Properties predicted by machine learning for real and hypothetical materials (not first-principles results):

Calculations on an amorphous SiO2–HfO2 dielectric stack whose Mg–Lu–O interlayer contains 10.9×10¹⁴ cations per square centimetre (50% Mg and 50% Lu) with ML-DFT (r2SCAN) (remark: a learned potential made the glass; this method failed a lab check; the HfO2 is largely crystalline) yield a threshold shift of -0.283 V.